ML-DFT-r2SCAN predicts that Hg$_7$NiZn$_3$Tl$_5$ (No. 166) has an energy width ΔE of the hyperbolic window of 0.000 eV.